material=Cd1.45In1.1Sn0.45O3.2Se0.8, property=ML-estimated effective mass of electrons, value=0.218 m₀